(31-1)-oriented Ti₄CON₂ surface in #10; ML-r²SCAN; surface energy σ: 1.54 J/m^2
SrHfWO₆ in #163; ML-r²SCAN; hole mass: 3.4 m0
Ti₆Zn₅N in #71; ML-r²SCAN; bulk elastic modulus: 131 GPa
R-3m PtCoO2(0001) on I4/mmm Sr2ZrO4(110); ML-r2SCAN+rVV10 with HSE06 band edges (remark: this method failed a lab check); φ_Bn: 2.05 eV
amorphous Mg58La32Se10 oxide; an ML model of a learned potential; ρ: 4.53 g/cc
TlAgRuF₆ in #5; ML-r²SCAN; predicted E_g: 0.64 eV
BaH2 in Pnma, (011) surface; ML-r²SCAN; surface energy σ: 0.45 J/m^2
amorphous As23Te45Se32; ML-r2SCAN+rVV10 (remark: a learned potential made the glass); elastic modulus (E): 17.0 GPa